Estimated by a model fitted to DFT

Within surrogate HSE06, a F substitutional on O neighboring vanadium at an interstitial site in monoclinic HfO₂ is found to have a binding energy (positive if they attract) (F_O(+1) + vanadium_i(+3) → F_O–vanadium_i(+4)) of -0.67 eV. A complex of Ag replacing a Zr atom and substitutional C on the Hf sublattice in HfZrO4 in Pc (an ordered alloy) was studied in ML-HSE06, where its binding energy evaluated at mid-gap equals 0.92 eV. Within ML-estimated HSE06, a Cu atom at an interstitial site next to interstitial Ni in β-Ga2O3 (remark: shallow levels aren't counted) is found to have a ε(+2/+1) − E_V of 2.84 eV. Within estimated HSE06, W occupying one In site paired with Fe at a site normally held by In at nearest-neighbour distance in bixbyite In2O3 is found to have a binding energy (Fermi level at the host's own trapped hole's level) of -0.23 eV. Within ML-HSE06, the Mg_C-O_i complex in cubic diamond (C) is found to have a charge-conserving binding energy for Mg_C(-1) + O_i(0) → Mg_C–O_i(-1) of 2.94 eV. Within ML-HSE06, a N atom at an interstitial site beside I substituting for P in zinc-blende InP in F-43m is found to have a binding energy with pair and constituents neutral of 1.11 eV. Within surrogate r2SCAN, the +3 state of the Lu interstitial in Y3Al5O12 (garnet) is found to have an energy barrier for diffusion (excluding formation) of 1.43 eV. Within ML-predicted HSE06, F on the Si sublattice in the first coordination shell of an interstitial Cu atom in diamond cubic Si in Fd-3m is found to have an association energy for F_Si(-1) + Cu_i(+1) → F_Si–Cu_i(0) of 1.66 eV. Within estimated HSE06, a complex of Ba replacing a Ga atom and interstitial O in InGaZnO4 in P2/m (an ordered alloy) (remark: shallow levels aren't counted) is found to have a +2/+1 level relative to the VBM of 0.39 eV. The nearest-neighbour pair of a single Be atom replacing Sc and the Be-on-Sc substitution in C-type Sc2O3 was studied in surrogate HSE06 (remark: shallow levels aren't counted), where its 0/-2 thermodynamic level (from VBM) equals 1.72 eV. Li at a site normally held by Al next to a single Sn atom replacing Al in α-Al2O3 was studied in surrogate HSE06, where its complex binding energy with E_F at the valence band's top equals -0.23 eV. Within ML-HSE06, interstitial C next to interstitial O in low quartz (SiO2) is found to have a defect-pair binding energy for C_i(+2) + O_i(0) → C_i–O_i(+2) of 1.98 eV. Within ML-HSE06, the Ag_Zr-N_O pair in monoclinic ZrO2 is found to have a binding energy (positive if they attract) (Ag_Zr(-1) + N_O(+3) → Ag_Zr–N_O(+2)) of 3.44 eV. Ga on Al's site next to interstitial Mn in wurtzite AlN in P63mc was studied in ML-HSE06, where its energy released by the reaction Ga_Al(0) + Mn_i(+2) → Ga_Al–Mn_i(+2) equals 0.09 eV. Within estimated HSE06, Be on Ga's site next to Te on As's site in zinc-blende GaAs is found to have a pair binding energy at total charge 0 of 0.48 eV. The F_O substitutional defect immediately neighbouring a single Na interstitial in anatase TiO2 was studied in estimated HSE06, where its binding energy (positive if they attract) (between neutral defects) equals -0.11 eV.